| formula | symmetry | system | method | average electron effective mass [m_0] |
|---|---|---|---|---|
| C6H6AgNO2 | P21/c | - | ML-r2SCAN+rVV10 | 3.7 |
| cupric molybdate (CuMoO₄) | C2/c | - | ML-r²SCAN | 7.7 |
| MgMn₃F₈ | Pm3̄m | - | ML-r2SCAN+U | 0.52 |
| Sr2CaSbPdCl7 | R-3m | - | ML-r2SCAN+rVV10 | 1.13 |
| LiSiScS4 | I-4 | - | ML-r²SCAN | 2.09 |
| Sr₅Li₁₀Hf₃Pt₂Cl₄₀ | Pc | - | ML-r2SCAN+rVV10 | 9.7 |
| Tl₂ScAcSe₄ | P2/m | - | ML-r2SCAN+rVV10 | 1.08 |
| RbK₂CdBr₅ | P2₁ | - | ML-r2SCAN+rVV10 | 0.48 |
| SH₂P₃O₁₀·2H₂O | P2/c | - | ML-r2SCAN+U+rVV10 | 4.0 |
| SrCa₄Co₂N₄ | P4/ncc | - | ML-r²SCAN | 2.15 |
| C₃H₄N₈O₄ | P1̄ | - | ML-r²SCAN | 11.9 |
| LiMg6AlO8 | Fm-3m | - | ML-HSE06 with spin-orbit coupling where it matters, over all directions | 0.39 |
| Ta₃CdPb₂F₂₁ | P3̄ | - | ML-r2SCAN+rVV10 | 9.5 |
| TlCo2SbBr8 | R-3 | - | ML-r2SCAN+U+rVV10 | 7.8 |
| K₂Mg₃CrF₁₁ | P2₁2₁2₁ | - | ML-r²SCAN | 31 |
| C₁₁H₁₂ClN₃S₂ | P1̄ | - | ML-r2SCAN+rVV10 | 5.5 |
| LiAgHg₂Br₃F₃ | P1̄ | - | ML-r2SCAN+rVV10 | 0.44 |
| Li₂HfZrP₂S₁₀ | P1̄ | - | ML-r2SCAN+rVV10 | 1.65 |
| Nd₂Be₃Cd₄Te₁₀ | P4/nnc | - | ML-r2SCAN+rVV10 | 0.58 |
| Cs₂SrTe₂ | R3̄m | carriers: both | ML-HSE06 with spin-orbit coupling where it matters, over all directions | 0.41 |
| Sr₂HfTiN₄ | P4mm | - | ML-r²SCAN | 0.38 |
| C₁₂H₁₄Cu₃N₁₆F₆ | P1̄ | - | ML-r2SCAN+rVV10 | 20.4 |
| Si₄BO₇ | Pnnm | - | ML-r²SCAN | 1.89 |
| SmInS₃ | R3c | - | ML-r2SCAN+rVV10 | 0.67 |
| RbCa₂YSe₄ | P2/m | - | ML-r²SCAN | 0.50 |
| NH₄Tl(NH₃)F₄ | C2/m | - | ML-r2SCAN+rVV10 | 0.61 |
| MgH4C4O6 | C2/c | - | ML-r²SCAN | 4.5 |
| MgPdO₃ | P2₁/m | - | ML-r²SCAN | 1.78 |
| LiErCu2Te4Cl6 | P21 | - | ML-r2SCAN+rVV10 | 1.11 |
| K₂SiTeO₆ | R3 | - | ML-r2SCAN+rVV10 | 0.62 |
| Na6Ga3Te2I3O22 | C2/m | - | ML-r²SCAN | 0.65 |
| GaHg₄O₄·2H₂O | R3̄ | - | ML-r2SCAN+U+rVV10 | 0.72 |